Compound; Symmetry; System; Functional; Remark; Formation energy with Fermi level in mid gap [eV]
rhombohedral double perovskite Ba2BiSbO6; -; Gd-on-Bi substitution (Gd_{Bi}), in the growth that favours it most; ML-r2SCAN with HSE06 band edges; further charges may be stable; -0.28
Y2(CO3)3; I213; interstitial H, in the growth that favours it most; ML-r2SCAN with HSE06 band edges; further charges may be stable; 1.61